## cubic HfMo2O8 (space group P213, No. 198), O-site vacancy (V(O)), at the allowed chemical potentials that minimize its formation energy
ML-r2SCAN with HSE06 band edges results
remark: further charges may be stable
formation energy with Fermi level in mid gap: -0.04 eV

## As4CsSr4Y (space group P21/m, No. 11), substitutional C on the As site (C(As)), at the allowed chemical potentials that minimize its formation energy
ML-r2SCAN+rVV10 with HSE06 band edges results
remark: further charges may be stable
formation energy with Fermi level in mid gap: 2.75 eV